{"formula": "monoclinic Ba2GaSbO", "sg": "P2_1/m, #11", "xc": "ML-r2SCAN", "Young modulus [GPa]": 50}
{"formula": "tetragonal Mo4ReSi3", "sg": "I4/mcm, #140", "xc": "ML-r2SCAN", "Young modulus [GPa]": 329}
{"formula": "cubic MgTa2Be3N6", "sg": "Fd-3m, #227", "xc": "ML-r2SCAN", "Young modulus [GPa]": 384}
{"formula": "orthorhombic LaAu4Ga2", "sg": "Cmmm, #65", "xc": "ML-r2SCAN", "Young modulus [GPa]": 75}
{"formula": "NbC4OIH7Cl", "sg": "C2/m", "xc": "ML-r2SCAN+rVV10", "Young modulus [GPa]": 17}
{"formula": "MnAl2Cr2Co6", "sg": "P-3m1", "xc": "ML-r2SCAN+D4", "Young modulus [GPa]": 280}
{"formula": "Zn2Pd3O8", "sg": "Pmn21", "xc": "ML-r2SCAN+U", "Young modulus [GPa]": 129}
{"formula": "cubic AuSbZr", "sg": "P2_13, #198", "xc": "ML-r2SCAN", "Young modulus [GPa]": 111}
{"formula": "tetragonal La2SnIr4Ge3", "sg": "P-4m2, #115", "xc": "ML-r2SCAN", "Young modulus [GPa]": 145}
{"formula": "hexagonal Mg3PdV3Ge2", "sg": "P-62m, #189", "xc": "ML-r2SCAN", "Young modulus [GPa]": 128}
{"formula": "MgCo2Mn2O8", "sg": "Imm2", "xc": "ML-r2SCAN+U", "Young modulus [GPa]": 199}
{"formula": "monoclinic RbScGe2O6", "sg": "C2/c, #15", "xc": "ML-r2SCAN", "Young modulus [GPa]": 133}
{"formula": "tetragonal HfTaIn2Rh2", "sg": "P4mm, #99", "xc": "ML-MS2", "Young modulus [GPa]": 133}
{"formula": "orthorhombic TiRuO4", "sg": "P2_12_12, #18", "xc": "ML-r2SCAN", "Young modulus [GPa]": 266}
{"formula": "YScZnGa", "sg": "F-43m", "xc": "ML-r2SCAN", "Young modulus [GPa]": 117}
{"formula": "Ta2VCu12BiS16", "sg": "P-4m2", "xc": "ML-r2SCAN", "Young modulus [GPa]": 62}